Values estimated by a neural network (not calculations)

When Pt3La2 (Cmcm) is calculated with ML-DFT-r2SCAN, the density ρ is 12.3 g/cm3.